Estimates for ideal, clean interfaces

Crystal, Theory, Remark, Work of separation per unit area [J/m2]
P63/mmc PtSn(10-11) on P-3m1 CaCd2As2(10-11), ML-predicted r2SCAN+rVV10, this method failed a lab check: work of separation, 1.47